ML-r2SCAN+rVV10 gives P-6m2 WN(0001) on P63mc ZnO(11-20) (remark: this method failed a lab check) an interfacial work of separation of 3.18 J m-2. ML-r2SCAN+rVV10 predicts that cubic YIr2(110)/tetragonal BAsO4(100) (remark: this method failed a lab check) has an interfacial work of separation of 2.45 J m-2. ML-r2SCAN+rVV10 gives sodalite-type Ca4Al6O13(100)/orthorhombic SrSnO3(010) (remark: this method failed a lab check) an interfacial work of separation of 1.83 J m-2. ML-r2SCAN+rVV10 predicts that cubic CoGa(110)/cubic Na2Se(111) (remark: this method failed a lab check) has an interfacial work of separation of 0.45 J m-2. ML-r2SCAN+rVV10 predicts that orthorhombic Cu2SnTe3(101)/rhombohedral Y6WO12(10-11), coincidence cell 2 (remark: this method failed a lab check) has an interfacial work of separation of 0.91 J m-2. ML-r2SCAN+rVV10 predicts that hexagonal AuSn(10-11)/hexagonal WN(10-10) (remark: this method failed a lab check) has an interfacial work of separation of 1.04 J m-2. ML-r2SCAN+rVV10 predicts that cubic LaZn(110)/B2 TbZn(100) (remark: this method failed a lab check) has an interfacial work of separation of 2.32 J m-2. ML-r2SCAN+rVV10 gives rhombohedral Ge4As2Te7(0001)/hexagonal Ti(0001) (remark: this method failed a lab check) an interfacial work of separation of 2.36 J m-2. ML-r2SCAN+rVV10 gives rhombohedral MgAl2Se4(0001)/scheelite-type SrZnF4(112) (remark: this method failed a lab check) an interfacial work of separation of 0.26 J m-2. ML-r2SCAN+rVV10 gives hexagonal VB2(10-12)/orthorhombic SrHfO3(010), coincidence cell 3 (remark: this method failed a lab check) an interfacial work of separation of 2.37 J m-2. ML-r2SCAN+rVV10 gives hexagonal Mg(0001)/cubic BAs(111)B, coincidence cell 2 (remark: this method failed a lab check) an interfacial work of separation of 1.75 J m-2. ML-r2SCAN+rVV10 predicts that R-3m Bi(0001) on Fm-3m Li2Te(111) (remark: this method failed a lab check) has an interfacial work of separation of 0.29 J m-2. ML-r2SCAN+rVV10 predicts that cubic TbHg(100)/zircon-type ZrSiO4(110) (remark: this method failed a lab check) has an interfacial work of separation of 1.91 J m-2. ML-r2SCAN+rVV10 gives trigonal CaMg2Sb2(10-11)/TiSi2(010) (Fddd) (remark: this method failed a lab check) an interfacial work of separation of 1.12 J m-2. ML-r2SCAN+rVV10 predicts that tetragonal TiAl3(112)/trigonal SiO2(01-11) (remark: this method failed a lab check) has an interfacial work of separation of 1.58 J m-2. ML-r2SCAN+rVV10 predicts that orthorhombic YAlO3(110)/cubic ScPdSb(110) (remark: this method failed a lab check) has an interfacial work of separation of 1.51 J m-2. ML-r2SCAN+rVV10 gives face-centered cubic Pt(100)/cubic PbTe(100) (remark: this method failed a lab check) an interfacial work of separation of 2.34 J m-2. ML-r2SCAN+rVV10 gives tetragonal PdHg(101)/orthorhombic inverse perovskite Sr3SiO(100) (remark: this method failed a lab check) an interfacial work of separation of 1.37 J m-2. ML-r2SCAN+rVV10 predicts that Fm-3m NaF(100) on R-3 ZnPtF6(12-32) (remark: this method failed a lab check) has an interfacial work of separation of 0.32 J m-2. ML-r2SCAN+rVV10 gives C49 HfGe2(010)/trigonal Ti6O(10-11) (remark: this method failed a lab check) an interfacial work of separation of 4.07 J m-2. ML-r2SCAN+rVV10 gives full-Heusler Co2FeAl(110)/rhombohedral SnSb2Te4(0001) (remark: this method failed a lab check) an interfacial work of separation of 1.37 J m-2. ML-r2SCAN+rVV10 gives Imma MgB7(001) on Pa-3 RuS2(100) (remark: this method failed a lab check) an interfacial work of separation of 2.28 J m-2. ML-r2SCAN+rVV10 predicts that tetragonal Ba2ZrO4(001)/orthorhombic CaH2(001) (remark: this method failed a lab check) has an interfacial work of separation of 0.84 J m-2. ML-r2SCAN+rVV10 predicts that tetragonal Ti5Se4(100)/tetragonal Cu2CdSiTe4(001) (remark: this method failed a lab check) has an interfacial work of separation of 0.45 J m-2. ML-r2SCAN+rVV10 gives rhombohedral Sb2Te3(0001)/cubic AlP(100) (remark: this method failed a lab check) an interfacial work of separation of 0.51 J m-2. ML-r2SCAN+rVV10 predicts that orthorhombic Bi2TeO6(010)/rhombohedral GaBO3(10-14) (remark: this method failed a lab check) has an interfacial work of separation of 1.37 J m-2. ML-r2SCAN+rVV10 predicts that Im-3m Cr(110) on F-43m BeSe(110) (remark: this method failed a lab check) has an interfacial work of separation of 1.93 J m-2. ML-r2SCAN+rVV10 gives cubic GaSb(110)/tetragonal ZnF2(100) (remark: this method failed a lab check) an interfacial work of separation of 0.58 J m-2. ML-r2SCAN+rVV10 predicts that cubic K2PtCl6(111)/trigonal SnSe2(0001) (remark: this method failed a lab check) has an interfacial work of separation of 0.24 J m-2. ML-r2SCAN+rVV10 gives 1:2 ordered perovskite Ba3MgNb2O9(0001)/hexagonal AuSn(0001) (remark: this method failed a lab check) an interfacial work of separation of 1.09 J m-2. ML-r2SCAN+rVV10 gives tetragonal K2MgH4(001)/orthorhombic MgSiN2(010) (remark: this method failed a lab check) an interfacial work of separation of 1.00 J m-2. ML-r2SCAN+rVV10 predicts that R-3m Bi(0001) on Pm-3m ScRh3(111) (remark: this method failed a lab check) has an interfacial work of separation of 1.94 J m-2.